## tetragonal YbCuSb₂ (P4/nmm)
ML-DFT (r2SCAN) results
electrical resistivity times electron MFP: 17.1 ×10⁻¹⁶ Ω m²